C26H28Br2B4O2RuS2 (space group C2) by ML-r²SCAN+rVV10 => CBM effective mass 7.5 m_0
orthorhombic lanthanum iron boride (La5Fe2B6) (space group #63) by ML-r²SCAN, quasi-harmonic to first order => α_V/3 at 300 K (r2SCAN) 9.5 ×10⁻⁶ K⁻¹
trigonal Ir2Al3 intermetallic (space group #164), (10-10)-oriented surface by ML-DFT-r2SCAN => WF 4.33 eV
P-3m1 ZrS2(0001) covered by P-3m1 SiTe2(0001) by ML-r²SCAN+rVV10 with HSE06 band edges (remark: this method failed a lab check) => n-type SBH 0.31 eV
Si covered by Dy0.7Zr0.3O1.65 by ML-r²SCAN with hybrid band edges (remark: a learned potential made the glass; this method failed a lab check; 4f levels left out) => electron injection barrier 1.59 eV
orthorhombic BeGeSb2(110) slab (space group #33) by ML-DFT-r2SCAN => γ_surf 0.66 J/m2
monoclinic gallium tantalate (space group #14) by ML-DFT-r2SCAN => modulus of rigidity (G) 111 GPa
a-SnAsTe (atomic ratio Sn:As:Te = 16:15:69) by ML-r²SCAN+rVV10 (remark: a learned potential made the glass) => E-modulus 21.7 GPa